Calculated results with some random noise added

Crystal, Space group, System, Method, Remark, Result
α-Al2O3, R-3c, 1NN complex of N substituting for O with a single Zn atom replacing Al, approximate HSE06, -, transition level for +2/0 relative to the VBM 1.67 eV
monoclinic HfO2, -, nearest-neighbor pair of the oxygen vacancy and substitutional carbon on the oxygen sublattice, approximate HSE06, at or just beyond a band edge in HSE06, ε(-2/-3) referenced to the valence band edge 5.88 eV